monolayer InSe contacted by Bi(01-12); ML-r2SCAN+rVV10 with HSE06 band edges (remark: this method failed a lab check); Φ_Bn: 0.22 eV
monolayer WSe2 contacted by VN(100); ML-r2SCAN+rVV10 with HSE06 band edges (remark: this method failed a lab check); Φ_Bn: 0.43 eV
monolayer MoSSe (S side down) contacted by As(0001); ML-r2SCAN+rVV10 with HSE06 band edges (remark: this method failed a lab check); Φ_Bn: 0.17 eV
monolayer WSSe (S side down) contacted by IrTe2; ML-r2SCAN+rVV10 with HSE06 band edges (remark: this method failed a lab check); Φ_Bn: 0.85 eV
monolayer h-BN contacted by NiTe2; ML-r2SCAN+rVV10 with HSE06 band edges (remark: this method failed a lab check); Φ_Bn: 3.41 eV
monolayer GaTe on Sb(01-12); ML-r2SCAN+rVV10 with HSE06 band edges (remark: this method failed a lab check); Φ_Bn: 0.65 eV
monolayer MoSi2N4 on Pd(100); ML-r2SCAN+rVV10 with HSE06 band edges (remark: this method failed a lab check); Φ_Bn: 0.50 eV
monolayer InSe contacted by Sb(0001); ML-r2SCAN+rVV10 with HSE06 band edges (remark: this method failed a lab check); Φ_Bn: 0.39 eV
monolayer Bi2Te3 contacted by VTe2; ML-r2SCAN+rVV10 with HSE06 band edges (remark: this method failed a lab check); Φ_Bn: -0.18 eV
monolayer ZrS2 on NiSi2(110); ML-r2SCAN+rVV10 with HSE06 band edges (remark: this method failed a lab check); Φ_Bn: 0.35 eV
monolayer ZrNCl contacted by Ta(100); ML-r2SCAN+rVV10 with HSE06 band edges (remark: this method failed a lab check); Φ_Bn: -0.20 eV
monolayer Sb2Te3 contacted by ZrSiTe; ML-r2SCAN+rVV10 with HSE06 band edges (remark: this method failed a lab check); Φ_Bn: 0.39 eV
monolayer SnSe contacted by NbS2; ML-r2SCAN+rVV10 with HSE06 band edges (remark: this method failed a lab check); Φ_Bn: 1.55 eV
monolayer GeSe contacted by ZrSiS; ML-r2SCAN+rVV10 with HSE06 band edges (remark: this method failed a lab check); Φ_Bn: 1.45 eV
monolayer MoSe2 contacted by 1T-TaSe2; ML-r2SCAN+rVV10 with HSE06 band edges (remark: this method failed a lab check); Φ_Bn: 1.13 eV
monolayer InSe contacted by HfSiS; ML-r2SCAN+rVV10 with HSE06 band edges (remark: this method failed a lab check); Φ_Bn: 0.63 eV
monolayer α-In2Se3 (octahedral In down) on In(001); ML-r2SCAN+rVV10 with HSE06 band edges (remark: this method failed a lab check); Φ_Bn: -0.53 eV
monolayer ZrS2 on ZrSiTe; ML-r2SCAN+rVV10 with HSE06 band edges (remark: this method failed a lab check); Φ_Bn: 0.29 eV
monolayer BiOCl contacted by AuAl2(111); ML-r2SCAN+rVV10 with HSE06 band edges (remark: this method failed a lab check); Φ_Bn: -0.37 eV
monolayer WSSe (S side down) on Al(111); ML-r2SCAN+rVV10 with HSE06 band edges (remark: this method failed a lab check); Φ_Bn: 0.38 eV
monolayer WSi2N4 contacted by Pt(100); ML-r2SCAN+rVV10 with HSE06 band edges (remark: this method failed a lab check); Φ_Bn: 1.91 eV
monolayer WSi2N4 contacted by VTe2; ML-r2SCAN+rVV10 with HSE06 band edges (remark: this method failed a lab check); Φ_Bn: 1.78 eV
monolayer ZrNCl contacted by Ti2CCl2; ML-r2SCAN+rVV10 with HSE06 band edges (remark: this method failed a lab check); Φ_Bn: 0.27 eV
monolayer GeSe contacted by Pt(111); ML-r2SCAN+rVV10 with HSE06 band edges (remark: this method failed a lab check); Φ_Bn: 1.04 eV